Within ML-r2SCAN+rVV10, PTeSe glass (atomic ratio P:Te:Se = 33:22:45) (remark: a learned potential made the glass) is found to have an E_form of 0.05 eV/atom.

Within ML-r2SCAN+rVV10, Te₃₀Ge₃.₃O₆₆.₇ glass (remark: a learned potential made the glass) is found to have an E_form of -1.15 eV/atom.